Output of a DFT surrogate for known or invented materials (not simulated directly).

With ML-DD-RSH-CAM, we obtain for a P-site vacancy in BaGeAsP (Cc, monoclinic) (remark: further charges may be stable) an E(+/0) - E_VBM of 0.55 eV. Calculations on a (011)-oriented surface of CsCeF5 (P21/c, monoclinic) (from the bulk band edges) with ML-r2SCAN meta-GGA yield a VBM depth below vacuum of 8.53 eV. With ML-HSE06 hybrid DFT, we obtain for ScHf2TiN4 (P2/m, monoclinic) an estimated energy band gap of 0.00 eV. Calculations on KTlF2 (Fmmm, orthorhombic) with ML-HSE06 hybrid DFT yield an estimated energy band gap of 3.93 eV.